# Output of a DFT surrogate for materials that may not exist

compound, space group, case, method, remark, result
BaSb in contact with a-SiO2, -, -, ML-r2SCAN, a learned potential made the glass; this method failed a lab check, effective work function of the metal on the dielectric 2.98 eV
"silicon(100)/vanadium digermanide interface, with Bi segregated at the interface", -, -, ML-r2SCAN with HSE06 band edges, this method failed a lab check, n-type Schottky barrier 0.43 eV
CsRu(CN)3, "R3m, No. 160", at a temperature of 300 K, ML-r2SCAN, -, monoisotopic lattice thermal conductivity 2.20 W/m·K
AlRh2C4N(10-11) slab, "P-3m1, No. 164", -, ML-RPBE, -, ΔE_H (RPBE) -0.57 eV
NiTe2, Amm2, -, "ML-r2SCAN, quasi-harmonic to first order", -, average linear CTE at 300 K (r2SCAN) 14.0 ppm/°C
"a-TiO2–SiO2–MgO (44 mol% TiO2, 31 mol% SiO2, 25 mol% MgO)", -, -, ML-r2SCAN, a learned potential made the glass, predicted band gap including tail states 3.05 eV
"Ni3Hf in contact with a-Al2O3, with 7 interfacial O atoms per nm²", -, -, ML-r2SCAN, a learned potential made the glass, work of separation W_sep without relaxation 2.92 J m-2
a-C46H29Si25 (mass density 2.434 g cm⁻³), -, -, ML-r2SCAN+rVV10, a learned potential made the glass, energy of formation 0.15 eV atom⁻¹